BaFeTi(PO₄)₃ (space group #161)
functional: ML-r2SCAN+U
remark: without LO-TO splitting
highest-frequency Γ mode without LO–TO splitting: 1220 1/cm

BaFeF5 (space group P21/c)
functional: ML-r2SCAN+U
remark: without LO-TO splitting
highest-frequency Γ mode without LO–TO splitting: 577 1/cm

KSrB₃O₆ (space group #108)
functional: ML-DFT-r2SCAN
remark: without LO-TO splitting
highest-frequency Γ mode without LO–TO splitting: 1489 1/cm

Sr₂MnReO₆ double perovskite
functional: ML-DFT-r2SCAN
remark: without LO-TO splitting
highest-frequency Γ mode without LO–TO splitting: 787 1/cm

OsNbO4 (space group Pca21)
functional: ML-DFT-r2SCAN
remark: without LO-TO splitting
highest-frequency Γ mode without LO–TO splitting: 802 1/cm

K₆CaGePt₃I₂₂ (space group #115)
functional: ML-r2SCAN+rVV10
remark: without LO-TO splitting
highest-frequency Γ mode without LO–TO splitting: 207 1/cm

SmAu₂Al₃ (space group #191)
functional: ML-DFT-r2SCAN
remark: without LO-TO splitting
highest-frequency Γ mode without LO–TO splitting: 382 1/cm

Cu3BiTe2O2 (space group Pmn21)
functional: ML-DFT-r2SCAN
remark: without LO-TO splitting
highest-frequency Γ mode without LO–TO splitting: 451 1/cm

KC₂N₃ (space group #36)
functional: ML-DFT-r2SCAN
remark: without LO-TO splitting
highest-frequency Γ mode without LO–TO splitting: 2262 1/cm

Zn₂V₂O₇ (space group #12)
functional: ML-DFT-HSE06
remark: without LO-TO splitting
highest-frequency Γ mode without LO–TO splitting: 984 1/cm

BaCuGe₃ (space group #107)
functional: ML-DFT-r2SCAN
remark: without LO-TO splitting
highest-frequency Γ mode without LO–TO splitting: 211 1/cm

Ni(NH3)CO3 (space group P-1)
functional: ML-r2SCAN+rVV10
remark: without LO-TO splitting
highest-frequency Γ mode without LO–TO splitting: 3635 1/cm

Cs4NaSbH4 (space group C2/c)
functional: ML-DFT-r2SCAN
remark: without LO-TO splitting
highest-frequency Γ mode without LO–TO splitting: 1543 1/cm

CrNbO₅ (space group #57)
functional: ML-r2SCAN+U
remark: without LO-TO splitting
highest-frequency Γ mode without LO–TO splitting: 1014 1/cm

Ca₁₂Te₅Se₅O₂ (space group #12)
functional: ML-r2SCAN+rVV10
remark: without LO-TO splitting
highest-frequency Γ mode without LO–TO splitting: 388 1/cm

Ti7VC8 (space group Fm-3m)
functional: ML-DFT-r2SCAN
remark: without LO-TO splitting
highest-frequency Γ mode without LO–TO splitting: 737 1/cm

K₂PtTe₂ (space group #2)
functional: ML-r2SCAN+rVV10
remark: without LO-TO splitting
highest-frequency Γ mode without LO–TO splitting: 181 1/cm

Sr₂AlH₇ (space group #15)
functional: ML-DFT-r2SCAN
remark: without LO-TO splitting
highest-frequency Γ mode without LO–TO splitting: 1591 1/cm

CaWO₄ (space group #36)
functional: ML-DFT-r2SCAN
remark: without LO-TO splitting
highest-frequency Γ mode without LO–TO splitting: 943 1/cm

TaCrAsO₆ (space group #2)
functional: ML-r2SCANh
remark: without LO-TO splitting
highest-frequency Γ mode without LO–TO splitting: 868 1/cm

Ba₅IrAu₂ (space group #15)
functional: ML-DFT-r2SCAN
remark: without LO-TO splitting
highest-frequency Γ mode without LO–TO splitting: 124 1/cm

Bi₄GeS₇ (space group #12)
functional: ML-DFT-r2SCAN
remark: without LO-TO splitting
highest-frequency Γ mode without LO–TO splitting: 286 1/cm

LaY₇U₄O₂₄ (space group #135)
functional: ML-r2SCANh
remark: without LO-TO splitting
highest-frequency Γ mode without LO–TO splitting: 747 1/cm

K₂Ba₃O₄ (space group #15)
functional: ML-DFT-r2SCAN
remark: without LO-TO splitting
highest-frequency Γ mode without LO–TO splitting: 403 1/cm